Properties predicted by machine learning for materials that may not exist.

ML-r2SCAN gives a Co1 S5 Ti10(121) slab [P1] an E_vac − E_F of 3.64 eV. ML-r2SCAN+rVV10 gives amorphous GeAsSe (atomic ratio Ge:As:Se = 44:30:26) (remark: a learned potential made the glass) a ρ of 4.90 g cm⁻³. ML-r2SCAN+rVV10 predicts that As8 Bi8 O23 [P1] has a hole effective mass m_h* of 3.8 mₑ. ML-r2SCAN predicts that the amorphous SiO2/HfO2 interface modified by an oxide layer of 75 at.% Th and 25 at.% Ba on a cation basis (remark: a learned potential made the glass; this method failed a lab check; the HfO2 is largely crystalline) has a Vth change of -0.715 V.